compound & space group & functional & birefringence value (Δn) at λ = 589 nm \\
\hline
C$_{6}$H$_{14}$AgClN$_{2}$O$_{4}$ & P2$_{1}$/m & ML-r²SCAN+rVV10 shifted to the HSE06 gap & 0.040 \\
Bi$_{8}$Cs$_{8}$In$_{3}$Li$_{7}$ & Ibam & ML-r²SCAN+rVV10 shifted to the HSE06 gap & 0.49 \\
Cd$_{3}$InP$_{3}$ & Pnma & ML-r²SCAN shifted to the HSE06 gap & 0.217 \\
F$_{4}$FrO$_{2}$Re & P$\bar{4}$2$_{1}$m & ML-r²SCAN+rVV10 shifted to the HSE06 gap & 0.0224 \\
CuV2(As2O7)2 & P21/c & ML-r²SCAN+U shifted to the HSE06 gap & 0.115 \\
S$_{3}$Sc$_{2}$ & Pnma & ML-r²SCAN shifted to the HSE06 gap & 0.167 \\
Au$_{3}$Br$_{9}$F$_{3}$Ho & P3$_{1}$12 & ML-r²SCAN+rVV10 shifted to the HSE06 gap & 0.63 \\
NpRb$_{2}$S$_{6}$Sr$_{2}$ & P1 & ML-r²SCAN shifted to the HSE06 gap & 0.172 \\
Br$_{6}$CrIn & P2$_{1}$ & ML-r²SCAN+U+rVV10 shifted to the HSE06 gap & 0.062 \\
BiNdS$_{6}$Y$_{2}$ & C2/m & ML-r²SCAN shifted to the HSE06 gap & 0.113 \\
C$_{12}$H$_{11}$NSn$_{3}$ & P$\bar{1}$ & ML-r²SCAN+rVV10 shifted to the HSE06 gap & 0.221 \\
Mg2GeAs2 & P21/c & ML-r²SCAN+rVV10 shifted to the HSE06 gap & 0.71 \\
C$_{2}$H$_{12}$F$_{4}$N$_{6}$Zn & P$\bar{1}$ & ML-r²SCAN+rVV10 shifted to the HSE06 gap & 0.109 \\
KRb2Sc3Ni10O28 & R-3m & ML-r²SCAN shifted to the HSE06 gap & 0.50 \\
Fr$_{3}$Mg$_{2}$O$_{6}$Sb & C2/m & ML-r²SCAN shifted to the HSE06 gap & 0.036 \\
Bi$_{3}$Br$_{16}$Li$_{4}$Y & I$\bar{4}$ & ML-r²SCAN shifted to the HSE06 gap & 0.0227 \\